Predictions of a model fitted to DFT.

Within ML-r2SCAN, intermetallic Ta2FeGa (space group Immm, #71) is found to have a shear modulus of 71 GPa.

Within ML-r²SCAN+rVV10, Rb7K2Pt2C4I5 (space group P21/m) is found to have a shear modulus of 9 GPa.

intermetallic TiTa3Mo2 (space group P4/mmm, #123) was studied in ML-r2SCAN, where its shear modulus equals 60 GPa.

Within ML-r2SCAN, vanadium tungsten boride (VWB2) (space group Pmmn, #59) is found to have a shear modulus of 230 GPa.

ordered W0.5Mo0.5N2 (space group P21, #4) was studied in ML-r2SCAN, where its shear modulus equals 193 GPa.

In26RuP26Se (space group F-43m, #216) was studied in ML-r²SCAN+rVV10, where its shear modulus equals 31 GPa.

Within ML-r²SCAN+rVV10, Ca4Y2NiSb10 (space group Pc) is found to have a shear modulus of 27 GPa.

Within ML-r²SCAN+rVV10, Nb4MnY12Si3S17 (space group P1, #1) is found to have a shear modulus of 50 GPa.

Within ML-r2SCAN, intermetallic HfTl2 (space group Cmmm, #65) is found to have a shear modulus of 28 GPa.

Be2La2GeSi (space group P-6m2, #187) was studied in ML-r2SCAN, where its shear modulus equals 67 GPa.

MgTeO4 (space group Cmmm, #65) was studied in ML-r2SCAN, where its shear modulus equals 89 GPa.

Within ML-r2SCAN, intermetallic MnIrRh4 (space group Pmmm, #47) is found to have a shear modulus of 139 GPa.